Rough figures, taken from calculations and perturbed at random.

Q: What is the approximate r2SCAN meta-GGA Gibbs free energy of grain boundary segregation for Ir solute in Au at 700 K? A: -0.03 eV.
The E_bind (neutral pair from neutral constituents, positive means attraction) for a vacancy on the Si sublattice neighboring a Ge atom occupying a Si lattice site in β-Si3N4 (P63/m) (remark: Ge_Si–v_Si can rearrange into a lower defect; v_Si can rearrange into a lower defect), according to approximate HSE06 hybrid DFT, is about -0.2 eV.
The approximate HSE06 hybrid DFT functional places the transition level ε(2-/3-) measured down from the CBM for a vacancy on the O sublattice neighboring N on the O site in sinoite (Si2N2O) (remark: at or just beyond a band edge in HSE06) at about -0.59 eV.
The table lists the approximate r2SCAN meta-GGA energy at the Ge site in the second atomic layer of Si0.5Ge0.5 relative to the main interface site for Mg in place of Ge or Si at the interface of Si0.5Ge0.5 on Si(110) (1.19×10¹⁴ per cm²) (remark: another sort of site lies lower; the alloy is an ordered stand-in) as 0.04 eV.
The predicted transition level ε(1-/2-) measured from the VBM for a vacancy on the P sublattice neighboring a Mg atom occupying a Ga lattice site in GaP (gallium phosphide), using approximate r2SCAN meta-GGA, is 1.1 eV.
Within the approximate r²SCAN (VASP, relaxed, force limit: 0.01, spin orbit: False) approximation, the segregation energy ΔE_seg vs. bulk for a-Hf0.50Si0.50/Si contact sample 4 with interstitial Se in the film (site 3, neighbors: 2 Hf, 5 Si) takes the value about -0.39 eV.
The energy at the top of the highest solute-atom jump for vacancy-assisted diffusion of substitutional Si on Zn sites in ZnSe (zinc selenide) (q = 0), according to approximate r2SCAN meta-GGA, is 1.71 eV.
Here the transition level ε(2+/1+) measured from the VBM for a Si atom occupying a B lattice site neighboring N on the B site in h-BN (P63/mmc) is given by approximate r2SCAN meta-GGA as about 0.5 eV.
For vacancy-assisted diffusion of substitutional S on O sites in ZnO (zinc oxide) (q = 0) (remark: In r2SCAN, at the highest saddle, a mostly filled level lies 0.18 eV above the host's conduction edge, so with that method's gap the defect may not hold this charge there), we find the approximate r2SCAN meta-GGA three-dimensional diffusion barrier (upper limit) to be 2.6 eV.
For the transition level ε(2+/1+) measured from the VBM for a Si atom occupying an Al lattice site neighboring a N atom occupying an O lattice site in theta-Al2O3, the approximate r2SCAN meta-GGA value is about -0.11 eV.
At the approximate HSE06 hybrid DFT level, the E_bind (Fermi level at the conduction band minimum, positive means attraction) for H at an interstitial site neighboring an In atom occupying a Ga lattice site in GaN (gallium nitride) is 0.5 eV.
System: Ba on Hf's site next to F on O's site in monoclinic HfO2 (P21/c); functional: approximate r2SCAN meta-GGA; lowest calculated energy vs. the NN pair (charge -1, separation 3.73 Å): 0.47 eV.
At the approximate r2SCAN meta-GGA level, the E_seg per defect for a Σ13(510) boundary in copper decorated with sulfur at interstitial void 1 is -0.61 eV.
Within the approximate r²SCAN with hybrid band edges approximation, the ΔEc (Mg0.8Al0.2O1.1 relative to SiGe3) for an a-Mg0.8Al0.2O1.1 gate dielectric on SiGe3 (remark: a learned potential made the glass; this method failed its lab check) takes the value 2.47 eV.
